In addition, the ML-estimated melting point of HfSiNi2 is 1827 K. In addition, the ML-estimated melting point of selenium disulfide is 411 K. In addition, the ML-estimated melting point of Tl4PbS3 is 834 K.